None of the values below was calculated or measured; each is a machine-learned estimate of what the named method would yield. Some random noise has been added.

For reference, the surrogate HSE06 pair binding energy (neutral charge states, negative if unbound) for In substituting for Si in the first coordination shell of a substitutional Pt atom in silicon is 0.70 eV.
In surrogate HSE06, the pair binding energy associated with a defect pair in SiGe, ordered as zinc blende (the real alloy is random) with the Na_Ge substitutional defect next to Sr at a site normally held by Ge (remark: all defects neutral) is 2.9 eV.
Question: For a pair of adjacent defects in SiGe comprising the Re_Ge substitutional defect and the Zr interstitial, what is the pairing energy (isolated neutral defects minus neutral pair, positive if bound) in surrogate HSE06? Answer: 2.35 eV.
The table lists the surrogate HSE06 neutral-state binding energy for SiGe with the O interstitial sitting right next to Sc occupying one Ge site as 1.3 eV.
Evaluating the capture energy (drop in energy on adding one neutral interstitial to the neutral cluster) for Cr at an interstitial site bound to a dopant-vacancy complex of composition N4V in Si (Fd-3m) with surrogate HSE06 gives 0.21 eV.
